Estimates, from a fitted model

# ML-estimated relative permittivity; ML-estimated thermal conductivity [W/(m K)]
MnZn$_{2}$O$_{4}$ 13.7, 3.3
TaLiWO$_{6}$ 29.7, 3.7
Ba$_{0.8}$Sr$_{0.2}$ZrO$_{3}$ 52, 3.7
RbMn$_{3}$VGe$_{3}$O$_{12}$ 11.2, 2.0
ZnAl$_{2}$Au$_{2}$F$_{14}$ 5.0, 2.1
Na$_{3}$Nd$_{3}$Tm$_{2}$Nb$_{6}$O$_{24}$ 26.3, 1.1
AgNb5O18V2 36.0, 1.8
Ca9Pr2Nb6Fe3O30 26.2, 1.6